Surrogate-model predictions

a body-centered cubic Ag3PO4(100)/orthorhombic SrHfO3(101) stack was studied in ML-estimated r2SCAN+rVV10, where its work of separation equals 1.64 J/m².